Surrogate-model predictions

TaSi2(0001) (P6_422)/GaAs(111)A (F-43m) by ML-predicted r2SCAN+rVV10 (remark: this method failed a lab check: work of separation) -> interfacial work of separation 1.59 J/m2
V2AlC(0001) (P6_3/mmc)/MoSi2(110) (I4/mmm) by ML-predicted r2SCAN+rVV10 -> interfacial work of separation 5.13 J/m2
MoN(10-10) (P6_3mc)/WN(10-10) (P-6m2) by ML-predicted r2SCAN+rVV10 -> interfacial work of separation 3.09 J/m2
Mg4Ta2O9(0001) (P-3c1)/BaAgP(0001) (P6_3/mmc) by ML-predicted r2SCAN+rVV10 -> interfacial work of separation 0.97 J/m2
Cd(0001) (P6_3/mmc)/Cr2AlC(0001) (P6_3/mmc) by ML-predicted r2SCAN+rVV10 -> interfacial work of separation 2.56 J/m2
CuI(110) (F-43m)/Sc2Te3(001) (Fddd) by ML-predicted r2SCAN+rVV10 -> interfacial work of separation 0.78 J/m2
MoGe2(001) (Pnma)/PtCoO2(0001) (R-3m) by ML-predicted r2SCAN+rVV10 -> interfacial work of separation 5.1 J/m2
Nb3Pt(111) (Pm-3n)/TaSe3(10-1) (P2_1/m) by ML-predicted r2SCAN+rVV10 -> interfacial work of separation 2.45 J/m2
P4132 Mo3Al2C(110) on Pm-3m SrTiO3(110) by ML-predicted r2SCAN+rVV10 (remark: this method failed a lab check: work of separation) -> interfacial work of separation 1.86 J/m2
ZrGe(001) (Pnma)/Ta5B6(010) (Cmmm) by ML-predicted r2SCAN+rVV10 -> interfacial work of separation 3.12 J/m2
Ta2B(101) (I4/mcm)/Al5C3N(0001) (P6_3/mmc) by ML-predicted r2SCAN+rVV10 (remark: this method failed a lab check: work of separation) -> interfacial work of separation 2.7 J/m2
ThTe(110) (Pm-3m)/YSF(10-10) (P6_3/mmc) by ML-predicted r2SCAN+rVV10 (remark: this method failed a lab check: work of separation) -> interfacial work of separation 1.3 J/m2
Ru2B3(10-10) (P6_3/mmc)/LaRh(010) (Cmcm) by ML-predicted r2SCAN+rVV10 -> interfacial work of separation 2.96 J/m2
I41/a BaMoO4(112) on Cmc21 Ca3Ti2O7(100) by ML-predicted r2SCAN+rVV10 -> interfacial work of separation 0.92 J/m2
Zr3Al3C5(0001) (P6_3/mmc)/Ag(100) (Fm-3m) by ML-predicted r2SCAN+rVV10 -> interfacial work of separation 2.45 J/m2
Im-3m Ta(100) on I4/mmm WSi2(001) by ML-predicted r2SCAN+rVV10 -> interfacial work of separation 5.07 J/m2
MoB2(10-11) (R-3m)/CuAu(001) (P4/mmm) by ML-predicted r2SCAN+rVV10 -> interfacial work of separation 4.01 J/m2
YGe(111) (Cmcm)/Mg(0001) (P6_3/mmc) by ML-predicted r2SCAN+rVV10 -> interfacial work of separation 1.27 J/m2
R-3m RbHoO2(10-14) on C2/m Ga2O3(100) by ML-predicted r2SCAN+rVV10 -> interfacial work of separation 0.89 J/m2
Fm-3m Au(110) on Cmc21 Ag5SbS4(110) by ML-predicted r2SCAN+rVV10 (remark: this method failed a lab check: work of separation) -> interfacial work of separation 1.18 J/m2
TaO2(101) (P4_2/mnm)/InVO4(010) (Cmcm) by ML-predicted r2SCAN+rVV10 (remark: this method failed a lab check: work of separation) -> interfacial work of separation 1.61 J/m2
CaSnO3(100) (Pnma)/LaAlO3(10-14) (R-3c) by ML-predicted r2SCAN+rVV10 -> interfacial work of separation 3.76 J/m2
Fd-3m La2Zr2O7(110) on R-3c LaAlO3(11-20) by ML-predicted r2SCAN+rVV10 -> interfacial work of separation 1.15 J/m2
F-43m GaP(111)B on Fm-3m BaF2(111) by ML-predicted r2SCAN+rVV10 -> interfacial work of separation 0.53 J/m2